The following values are all machine-learning estimates of the named functional's results, rather than calculations or measurements. Some random noise has been added.

Property: segregation energy; system: the a-Hf0.9Si0.1O1.45N0.36/SiGe(001) heterointerface hosting substitutional In (remark: an idealized interface; a learned potential made the glass); surrogate r²SCAN value: 0.15 eV.
With exchange and correlation described by surrogate r²SCAN, the bulk-to-interface transfer energy (dopant energy at the best interface site minus that in the semiconductor) for the Cl interstitial located at the Si(111)/TiB2 boundary (remark: an idealized interface) is -1.8 eV.
The surrogate r²SCAN functional places the dopant segregation energy for an extra Ni atom between lattice sites at the junction of Mo and Ge(001) (remark: an idealized interface) at about -1.88 eV.
The table lists the surrogate r²SCAN interfacial dopant segregation energy for interstitial Pd at an interface site in the Tl/SiGe(110) stack (remark: an idealized interface) as -1.3 eV.
Turning to Hf5Ge3 on SiGe(110) with Cl at an interstitial site at the interface (remark: an idealized interface), the surrogate r²SCAN segregation energy per atom (most stable interface position minus a position inside the semiconductor) amounts to -2.61 eV.
Density functional theory with surrogate r²SCAN puts the dopant segregation energy (best interface site relative to the semiconductor interior, negative if the interface is preferred) for the H_i defect at the interface of YS on Si(111) (remark: an idealized interface) at -1.02 eV.
In the case of substitutional Sn at the boundary between Si(001) and a film of a-Nb2O5 (remark: an idealized interface; a learned potential made the glass), the segregation energy from surrogate r²SCAN is about -0.50 eV.
When the Al interstitial at an interface site in the ZrGe/Ge(110) stack (remark: an idealized interface) is treated with surrogate r²SCAN, the solute segregation energy (energy with the dopant at its preferred interface site less that with it in the semiconductor) is -2.38 eV.
Question: For As substituting for Ge at the junction of CoSi2 and Ge(111) (remark: an idealized interface), what is the segregation energy (final minus initial energy as the dopant leaves the semiconductor interior for the best interface site) in surrogate r²SCAN? Answer: about -1.1 eV.
With the surrogate r²SCAN functional, the minimum segregation energy (interface minus semiconductor interior, at the most favourable site) for Cu on Si(001) with the vanadium interstitial at the interface (remark: an idealized interface) works out to -1.1 eV.
The table lists the surrogate r²SCAN segregation energy (minimum dopant energy over interface sites minus its energy within the semiconductor) for substitutional S on the Ge site at an interface site in the Tl/Ge(110) stack (remark: an idealized interface) as about -2.64 eV.
Next is a single B interstitial at the interface of Ca5Si3 on Ge(111) (remark: an idealized interface), where surrogate r²SCAN puts the interface segregation energy (lowest-energy interface site minus semiconductor bulk site) at about -3.2 eV.
Surrogate r²SCAN puts the segregation energy (final minus initial energy as the dopant leaves the semiconductor interior for the best interface site) for interstitial O at the buried interface of YRh5 (relaxed from COD 1523668)-covered Si(110) (remark: an idealized interface) at -0.5 eV.
Next is the ZrMo2/SiGe(001) heterointerface hosting an extra N atom between lattice sites (remark: an idealized interface), where surrogate r²SCAN puts the best-site segregation energy at -2.9 eV.
The table lists the surrogate r²SCAN segregation energy (minimum dopant energy over interface sites minus its energy within the semiconductor) for N occupying one Si site at an interface site in the Y5Ge3 (Mn5Si3 type)/Si(111) stack (remark: an idealized interface) as -3.4 eV.
Surrogate r²SCAN | one Bi atom in place of a host Si atom at the a-Nb2O5/Si(001) interface (remark: an idealized interface; a learned potential made the glass) | interface segregation energy (lowest-energy interface site minus semiconductor bulk site) | -0.46 eV
